Output of a DFT surrogate for possibly hypothetical materials (not first-principles results)

According to an ML model of a dielectric-dependent hybrid with spin–orbit coupling, the β-Ga$_2$O$_3$/β-Al$_{1.5}$Ga$_{0.5}$O$_3$ interface, pseudomorphic on β-In$_{0.25}$Ga$_{1.75}$O$_3$(010) (remark: this method failed a lab check) has a valence band offset E$_v$(β-Ga$_2$O$_3$) − E$_v$(β-Al$_{1.5}$Ga$_{0.5}$O$_3$) of 0.15 eV.

At the ML model of a dielectric-dependent hybrid with spin–orbit coupling level, SrZrO3/KTaO3 on KTa0.75Sb0.25O3(001) (remark: this method failed a lab check) shows a valence band offset E$_v$(SrZrO$_3$) − E$_v$(KTaO$_3$) of -0.25 eV.

At the ML model of a dielectric-dependent hybrid with spin–orbit coupling level, the BaSnO$_3$/Sr$_{0.5}$Pb$_{0.5}$HfO$_3$ interface, pseudomorphic on NdScO$_3$(001) (remark: this method failed a lab check) shows a valence band offset E$_v$(BaSnO$_3$) − E$_v$(Sr$_{0.5}$Pb$_{0.5}$HfO$_3$) of -1.52 eV.

According to an ML model of a dielectric-dependent hybrid with spin–orbit coupling, the LaSc$_{0.5}$In$_{0.5}$O$_3$/Ba$_{0.5}$Ca$_{0.5}$TiO$_3$ interface, pseudomorphic on NdGaO$_3$(001) (remark: this method failed a lab check) has a valence band offset E$_v$(LaSc$_{0.5}$In$_{0.5}$O$_3$) − E$_v$(Ba$_{0.5}$Ca$_{0.5}$TiO$_3$) of -0.11 eV.

According to an ML model of a dielectric-dependent hybrid with spin–orbit coupling, CaSn0.5Ge0.5O3/LaScO3 on BaZr0.75Ti0.25O3(001) (remark: this method failed a lab check) has a valence band offset E$_v$(CaSn$_{0.5}$Ge$_{0.5}$O$_3$) − E$_v$(LaScO$_3$) of -0.36 eV.

At the ML model of a dielectric-dependent hybrid with spin–orbit coupling level, the β-Al$_{1.25}$Ga$_{0.75}$O$_3$/β-Al$_{0.75}$Ga$_{1.25}$O$_3$ interface, pseudomorphic on β-Al$_{0.5}$Ga$_{1.5}$O$_3$(010) (remark: this method failed a lab check) shows a valence band offset E$_v$(β-Al$_{1.25}$Ga$_{0.75}$O$_3$) − E$_v$(β-Al$_{0.75}$Ga$_{1.25}$O$_3$) of -0.09 eV.

At the ML model of a dielectric-dependent hybrid with spin–orbit coupling level, the NaSbO$_3$/LaAlO$_3$ interface, pseudomorphic on BiAlO$_3$(001) (remark: this method failed a lab check) shows a valence band offset E$_v$(NaSbO$_3$) − E$_v$(LaAlO$_3$) of -0.93 eV.

At the ML model of a dielectric-dependent hybrid with spin–orbit coupling level, the PbHf$_{0.75}$Ge$_{0.25}$O$_3$/LaScO$_3$ interface, pseudomorphic on KTaO$_3$(001) (remark: this method failed a lab check) shows a valence band offset E$_v$(PbHf$_{0.75}$Ge$_{0.25}$O$_3$) − E$_v$(LaScO$_3$) of 0.70 eV.

At the ML model of a dielectric-dependent hybrid with spin–orbit coupling level, the β-In$_{0.25}$Ga$_{1.75}$O$_3$/β-AlIn$_{0.25}$Ga$_{0.75}$O$_3$ interface, pseudomorphic on β-AlIn$_{0.25}$Ga$_{0.75}$O$_3$(010) (remark: this method failed a lab check) shows a valence band offset E$_v$(β-In$_{0.25}$Ga$_{1.75}$O$_3$) − E$_v$(β-AlIn$_{0.25}$Ga$_{0.75}$O$_3$) of 0.05 eV.

At the ML model of a dielectric-dependent hybrid with spin–orbit coupling level, the KTa$_{0.5}$Nb$_{0.5}$O$_3$/SrSnO$_3$ interface, pseudomorphic on K$_{0.5}$Ag$_{0.5}$TaO$_3$(001) (remark: this method failed a lab check) shows a valence band offset E$_v$(KTa$_{0.5}$Nb$_{0.5}$O$_3$) − E$_v$(SrSnO$_3$) of 0.58 eV.

At the ML model of a dielectric-dependent hybrid with spin–orbit coupling level, the CaHfO$_3$/Ba$_{0.5}$Sr$_{0.5}$TiO$_3$ interface, pseudomorphic on SrTiO$_3$(001) (remark: this method failed a lab check) shows a valence band offset E$_v$(CaHfO$_3$) − E$_v$(Ba$_{0.5}$Sr$_{0.5}$TiO$_3$) of -0.69 eV.

At the ML model of a dielectric-dependent hybrid with spin–orbit coupling level, KTaO3/SrSnO3 on LaInO3(001) (remark: this method failed a lab check) shows a valence band offset E$_v$(KTaO$_3$) − E$_v$(SrSnO$_3$) of 0.53 eV.

According to an ML model of a dielectric-dependent hybrid with spin–orbit coupling, the β-Al$_{1.5}$Ga$_{0.5}$O$_3$/β-Al$_{1.5}$In$_{0.5}$O$_3$ interface, pseudomorphic on β-Al$_{0.5}$In$_{0.25}$Ga$_{1.25}$O$_3$(010) (remark: this method failed a lab check) has a valence band offset E$_v$(β-Al$_{1.5}$Ga$_{0.5}$O$_3$) − E$_v$(β-Al$_{1.5}$In$_{0.5}$O$_3$) of 0.11 eV.

According to an ML model of a dielectric-dependent hybrid with spin–orbit coupling, β-Al1.25Ga0.75O3/β-Al0.75In0.5Ga0.75O3 on β-Ga2O3(010) (remark: this method failed a lab check) has a valence band offset E$_v$(β-Al$_{1.25}$Ga$_{0.75}$O$_3$) − E$_v$(β-Al$_{0.75}$In$_{0.5}$Ga$_{0.75}$O$_3$) of -0.10 eV.

According to an ML model of a dielectric-dependent hybrid with spin–orbit coupling, the SrHfO$_3$/Ba$_{0.5}$Sr$_{0.5}$Sn$_{0.75}$Ge$_{0.25}$O$_3$ interface, pseudomorphic on SrHfO$_3$(001) (remark: this method failed a lab check) has a valence band offset E$_v$(SrHfO$_3$) − E$_v$(Ba$_{0.5}$Sr$_{0.5}$Sn$_{0.75}$Ge$_{0.25}$O$_3$) of -0.15 eV.

According to an ML model of a dielectric-dependent hybrid with spin–orbit coupling, the KTaO$_3$/PbZrO$_3$ interface, pseudomorphic on Y$_{0.5}$Bi$_{0.5}$Al$_{0.5}$Lu$_{0.5}$O$_3$(001) (remark: this method failed a lab check) has a valence band offset E$_v$(KTaO$_3$) − E$_v$(PbZrO$_3$) of -1.10 eV.